# Machine-learning estimates for possibly hypothetical materials

[ML-r2SCAN+rVV10] BeHgS2 (space group Pna21): effective electron mass in the c direction = 0.29 mₑ
[ML-r²SCAN] Mn(H2VO2)2 (space group Pmn21): effective electron mass in the c direction = 7.0 mₑ
[ML-r²SCAN] CaHgTi2O6 (space group R-3): effective electron mass in the c direction = 2.24 mₑ
[ML-r2SCAN+rVV10] LiAg3S2 (space group R-3m): effective electron mass in the c direction = 0.35 mₑ
[ML-r2SCAN+U] TaCrAlO6 (space group P42nm): effective electron mass in the c direction = 6.3 mₑ
[ML-r²SCAN] SnAl2SrO6 (space group R3): effective electron mass in the c direction = 0.42 mₑ
[ML-r²SCAN] Al2Ba2O5 (space group Imma): effective electron mass in the c direction = 0.49 mₑ
[ML-r²SCAN] TaGaCa2N4 (space group Pmn21): effective electron mass in the c direction = 0.67 mₑ